These calculated values have been blurred a little, so none is exact.

For monolayer BiOBr on ZrSiSe, the unrelaxed work of separation expected from approximate r²SCAN+rVV10 is 0.61 J/m².
The value we adopt for the approximate r2SCAN unrelaxed work of separation of HfO2 covered by crystalline AlTc (remark: a learned potential made the glass) is about 2.3 J/m².
Question: For Mo3Ti on amorphous SiO2 (remark: a learned potential made the glass), what is the unrelaxed work of separation in approximate r2SCAN? Answer: about 2.85 J/m².
This section concerns HfO2 covered by PtRu (remark: a learned potential made the glass), whose unrelaxed work of separation in approximate r2SCAN is about 1.94 J/m².
Density functional theory with approximate r2SCAN puts the unrelaxed work of separation for ZrO2 covered by Bi3Zr (remark: a learned potential made the glass) at 0.69 J/m².
Property: unrelaxed work of separation; system: the 1L antimonene/Td-MoTe2 interface; approximate r²SCAN+rVV10 value: 0.12 J/m².
In this work, the unrelaxed work of separation for Al2O3 covered by Cd3La (remark: a learned potential made the glass) at the approximate r2SCAN level is 2.03 J/m².
The table lists the approximate r2SCAN unrelaxed work of separation for ZrO2 covered by crystalline Pt, with 7 interfacial O atoms per nm² (remark: a learned potential made the glass) as 1.3 J/m².
Here the unrelaxed work of separation for the 1L MoSe2/Au (100) interface is given by approximate r²SCAN+rVV10 as about 0.8 J/m².
For Tc3Mo on amorphous Al2O3 (remark: a learned potential made the glass), the unrelaxed work of separation at the approximate r2SCAN level of theory is 2.4 J/m².
